Estimates, from a fitted model

compound | ML-estimated hardness [GPa]
Ti6Ir7: 6.3
hexagonal Sc4.6Os0.4Si3 (P63/mcm): 8.4
TbFeB4: 19.6
LiTa(HO2)2: 4.39
LuOs3C: 10.7
CoMnPd2O6: 9.3
Ca2GeS4: 2.64
Zr2CoB2Os5: 15.2
NH4H2SbO4: 0.77
La4YGe3: 3.30
As6K: 1.64
Al1.17Zr5Si1.83: 10.9
Sc3Co13B2: 7.9
Nb7.38Co5.62: 10.5
AlV2O: 6.9
Ru0.8Ni0.2: 3.65
Eu0.1Pd0.9Se: 3.13
Rh3Mg: 1.81
TaGa12: 2.96
rhombohedral Fe0.25Mn0.25Cd0.25In0.17P0.25As0.75Se3 (R-3): 1.71
Ni12N5: 5.9
DyAlRu: 5.9
CoNi2: 1.25
In5Co3Pt3: 5.7